# Estimates from a network trained on simulations for possibly hypothetical materials

When a-La0.79W0.21O0.726N0.726 is calculated with ML-r2SCAN with HSE06's shift (remark: a learned potential made the glass; this method failed a lab check), the estimated Tauc gap is 3.02 eV. We ran ML-r2SCAN+rVV10 on Cs5AuI4 (space group C2/m) and found that its shear modulus is 4.9 GPa.